# Predictions of a model fitted to DFT for materials that may not exist

SnO<sub>2</sub> (tin oxide) (P4<sub>2</sub>/mnm), (110) surface plane
functional: an ML model of the study of adsorption in HSE06+D4 (starting from r2SCAN's structures)
adsorption energy of H by HSE06+D4: -0.96 eV

CaSb<sub>4</sub>Te<sub>7</sub> (P-3m1), calcium vacancy (V<sub>Ca</sub>)
functional: ML-HSE06
remark: further charges may be stable
transition level above valence band (0/-1): 0.01 eV

Cs3Sc3NpSe8 (R-3m), (11-20) surface
functional: ML-r2SCAN+rVV10
surface energy: 0.51 J/m²

HfTiMnRhSn2 (P31m), (10-12) surface
functional: ML-r2SCAN+rVV10
surface energy: 1.82 J/m²